Estimated by a model fitted to DFT

Task: estimate the ML-predicted HSE06 result for Y replacing a B atom beside In in place of one B atom in bulk hexagonal BN.
Answer: energy gain upon In_B(+1) + Y_B(+1) → In_B–Y_B(+2) 0.68 eV

Q: What does ML-predicted HSE06 give for a complex of a Ba atom occupying a Ga site and a F_N substitution in wurtzite GaN?
A: The binding energy evaluated at the conduction band's bottom is 1.52 eV.

Q: What does ML-estimated HSE06 give for a complex of substitutional B on the Sn sublattice and Y replacing a Sn atom in α-SnO in P4/nmm?
A: The binding energy of the +1 complex is 0.34 eV.

Task: estimate the estimated HSE06 result for a complex of W occupying one In site and the Cl interstitial at nearest-neighbour separation in bixbyite In2O3.
Answer: complex binding energy, W_In(+3) + Cl_i(+1) + e⁻ → W_In–Cl_i(+3) -0.51 eV

Q: What does ML-HSE06 give for the B_Si-Sn_Si complex in orthorhombic Si2N2O?
A: The reaction energy gain for B_Si(-1) + Sn_Si(0) → B_Si–Sn_Si(-1) is 0.32 eV.

Q: What does estimated HSE06 give for a single Sc atom replacing Zr in the first coordination shell of the W-on-Zr substitution in monoclinic ZrO2?
A: The association energy for Sc_Zr(0) + W_Zr(+2) → Sc_Zr–W_Zr(+2) is 0.21 eV.

Q: What does ML-HSE06 give for As on the N site paired with an extra, interstitial N atom in wurtzite AlN in P63mc?
A: The stabilization energy of the pair in As_N(0) + N_i(-3) → As_N–N_i(-3) is 0.45 eV.

Q: What does surrogate HSE06 give for a P atom occupying a S site beside substitutional Be on the Mo sublattice in 2H-MoS2?
A: The binding energy for Be_Mo(0) + P_S(-1) + 2 h⁺ → Be_Mo–P_S(+1) is 1.38 eV.

Task: estimate the ML-HSE06 result for a complex of fluorine substituting for tellurium and substitutional molybdenum on the zinc sublattice in zinc-blende ZnTe.
Answer: binding energy (positive if they attract) (F_Te(+1) + Mo_Zn(+1) → F_Te–Mo_Zn(+2)) 0 eV

Task: estimate the ML-HSE06 result for Mg on Zr's site next to interstitial H in HfZrO4 in Pc (an ordered alloy).
Answer: pair binding energy (Mg_Zr(+1) + H_i(+1) → Mg_Zr–H_i(+2)) 0.35 eV

Task: estimate the ML-predicted HSE06 result for the Cl_O substitutional defect paired with one Ti atom in an interstitial position at nearest-neighbour distance in rutile TiO2 in P42/mnm.
Answer: binding energy with pair and constituents neutral 0.05 eV

Q: What does surrogate HSE06 give for a Mn atom occupying a La site next to Se at an O site in hexagonal La2O3?
A: The binding energy (positive if they attract) (Mn_La(0) + Se_O(+2) → Mn_La–Se_O(+2)) is 1.46 eV.